Estimates for ideal, clean interfaces

* I4/mmm In(110) on P63mc ZnO(11-20): ML-predicted r²SCAN+rVV10 (remark: this method failed a lab check: work of separation) work of interfacial separation 1.1 J/m²
* ZnSnO₃ (112̄0) with an Y₃Ge₄ (001) overlayer: ML-predicted r²SCAN+rVV10 (remark: this method failed a lab check: work of separation) work of interfacial separation 2.2 J/m²
* MgGeP₂ (101) with a bcc W (110) overlayer: ML-predicted r²SCAN+rVV10 (remark: this method failed a lab check: work of separation) work of interfacial separation 3 J/m²
* Re (0001)/Ta-terminated Ta₂AlC (0001): ML-predicted r²SCAN+rVV10 (remark: this method has passed no lab check, and failed one on pairs that react) work of separation (WoS) 5.6 J/m²
* CuGaSe₂ (110) with an YF₃ (010) overlayer: ML-predicted r²SCAN+rVV10 work of interfacial separation 0.3 J/m²
* NbRh₃ (100) with a SrMg (100) overlayer: ML-predicted r²SCAN+rVV10 work of interfacial separation 3.3 J/m²
* Ni₃Sn₄ (201̄) with a Ta₂Se (001) overlayer: ML-predicted r²SCAN+rVV10 work of interfacial separation 0.7 J/m²
* HoTe (100) with a Na (110) overlayer: ML-predicted r²SCAN+rVV10 work of interfacial separation 0.6 J/m²
* Cu₃Au (100) with a Ti (101̄1) overlayer: ML-predicted r²SCAN+rVV10 work of interfacial separation 4.2 J/m²
* MgH₂ (110) with a DyH₂ (110) overlayer: ML-predicted r²SCAN+rVV10 (remark: this method failed a lab check: work of separation) work of interfacial separation 1 J/m²
* I4/mmm Y2BiO2(001) on Cmc21 MoP2(111): ML-predicted r²SCAN+rVV10 work of interfacial separation 2.5 J/m²
* I4/mmm Pt2Si(100) on Pnma LaInO3(100): ML-predicted r²SCAN+rVV10 (remark: this method failed a lab check: work of separation) work of interfacial separation 1.6 J/m²